Predictions of a model fitted to DFT for possibly hypothetical materials.

1. B-Ta-C-Mo glass (34 at.% Ta, 8 at.% C and 7 at.% Mo, balance B): ML-DFT (r2SCAN) (remark: a learned potential made the glass) density 11.40 g/cm³